Estimates, from a fitted model

For each compound: ML-estimated average atomic volume [Å³ per atom]; ML-estimated enthalpy of formation ΔH_f [eV/atom]
UCu13 (Fm-3c) is 12.88 -0.01
Be3CrU3PO16 is 13.36 -3.02
ThGe3 is 20.8 -0.53
Th2TeO0.02N1.98 is 21.6 -2.04
B2U2Se2O13 is 14.21 -2.32
Na4O9P2Th is 13.01 -2.86
UBaAsIO6 is 19.16 -2.53
ZrUMnAs4 is 19.72 -0.86
Cs3U2Cl10Cu is 31.5 -2.14
U2B3Ir is 13.11 -0.64
Cs2ThBr6O18 (P21/c, No. 14) is 17.96 -0.64
UIrTa is 19.07 -0.50
UGe3Pb2O11 (P21/c, No. 14) is 15.03 -2.07
Ba3UO6 is 18.19 -3.34
LiThS2ClO8 is 14.54 -2.33
Cs2U2WSe10 is 31.2 -1.09
NpH8C4P2O3 is 11.93 -0.65